1. RhZnSn4(102) surface (#140): ML-RPBE ΔE_N (RPBE) 1.18 eV
2. a-Ta0.73Zr0.18Pb0.09Ox: ML-r2SCAN+rVV10 (remark: a learned potential made the glass) Young's modulus of elasticity 89 GPa
3. Ba2ReO3N (#107): ML-r2SCAN (remark: without LO-TO splitting) maximum zone-center phonon frequency (no LO-TO splitting) 777 1/cm
4. Sr2CaWN4 (#70), Ca interstitial migration, ion charge: 2, path: the easiest: ML-HSE06 on a learned potential's paths Em 0.67 eV
5. MnSI (#59): ML-HSE06 estimated band gap Eg 0.00 eV
6. KF(100) covered by YbHg(100): ML-r2SCAN+rVV10 with HSE06 band edges (remark: this method failed a lab check) electron barrier height 0.50 eV
7. a-Sr0.62Al0.38Ox: ML-r2SCAN+rVV10 (remark: a learned potential made the glass) Young's modulus of elasticity 68 GPa
8. MoSbCu (Cmcm): ML-r2SCAN electron-phonon resistivity at 300 K 37.1 μΩ-cm